Machine-learning estimates, not calculations

estimated HSE06 predicts that a pair made of a W dopant on a Hf site and an As dopant on a Hf site in m-hafnium oxide has a binding energy for Fermi level in the middle of the gap (energy released on pairing) of 0.12 eV.
estimated HSE06 predicts that Mg on Ga's site next to interstitial Ni in β-Ga2O3 (C2/m) has a binding energy for Mg_Ga^{×} + Ni_i^{••} -> (Mg_Ga–Ni_i)^{••} (energy released on pairing) of 0.52 eV.
ML-HSE06 gives diffusion of the C_O-Va_O complex in corundum alumina (q = +2) a migration barrier of 2.69 eV.
surrogate HSE06 predicts that a pair made of the F interstitial and a C dopant on an O site in rutile tin dioxide (P42/mnm, #136) has a binding energy for C_O^{••••} + F_i^{×} -> (C_O–F_i)^{••••} (energy released on pairing) of 2.02 eV.
ML-predicted HSE06 predicts that Sr on Hf's site next to Zr on Hf's site in HfSiO4 (I41/amd) has a binding energy for Fermi level at the valence band maximum (energy released on pairing) of -0.16 eV.
estimated r²SCAN gives diffusion of the B_Si-Va_Si complex in diamond-cubic silicon (q = +1) a migration barrier of 2.08 eV.
ML-HSE06 gives La on Ga's site next to Sc on Ga's site in zinc-blende GaP (F-43m) a binding energy for Fermi level at the valence band maximum (energy released on pairing) of 0.01 eV.
estimated HSE06 predicts that a pair made of a W dopant on an Al site and a Lu dopant on an Al site in wurtzite aluminum nitride (P63mc, #186) has a binding energy for Lu_Al^{×} + W_Al^{×} -> (Lu_Al–W_Al)^{×} (energy released on pairing) of 0.29 eV.